Machine-learning estimates for possibly hypothetical materials.

With ML-DFT (r2SCAN), we obtain for a (110) slab of Pt5Ga2Al4Hf4 (space group F-43m) a specific surface energy of 1.99 J m⁻².
With ML-r²SCAN+rVV10 with HSE06 band edges, we obtain for O on Mo's site in MoSeO (space group R3m) (in the growth that favours it most) (remark: further charges may be stable) a formation energy with the Fermi level at midgap of 4.51 eV.